Learned estimates of DFT results for possibly hypothetical materials (not simulated directly):

ML-r2SCAN run on Mg11Nb5Rh6W2 (R-3m) finished: ħω_p = 2.63 eV
ML-r2SCAN run on SrFeSn (P-6m2, #187) finished: ħω_p = 1.74 eV
ML-r2SCAN run on Tm3Cu4Ge4 (Immm, #71) finished: ħω_p = 3.26 eV
ML-r2SCAN run on PdAu2Pb2 (C2/c, #15) finished: ħω_p = 4.47 eV
ML-r2SCAN run on ordered Ba1.5Ca0.5Zn (P4mm, #99) finished: ħω_p = 2.98 eV
ML-r2SCAN run on ZrCoB4 (Pbam, #55) finished: ħω_p = 2.86 eV
ML-r2SCAN run on Ti3Ir2Pt (P4/mmm, #123) finished: ħω_p = 4.85 eV
ML-r2SCAN run on Nb5Ta4Fe (P4/mmm, #123) finished: ħω_p = 6.16 eV
ML-r2SCAN run on Zr5O2Ta5 (Cm, #8) finished: ħω_p = 2.78 eV
ML-r2SCAN run on Zr5AgHg2 (P-4m2, #115) finished: ħω_p = 2.91 eV
ML-r2SCAN run on SrInSc (P4/nmm, #129) finished: ħω_p = 1.03 eV
ML-r2SCAN run on Zr2N5AlSi2 (P4/mbm, #127) finished: ħω_p = 3.51 eV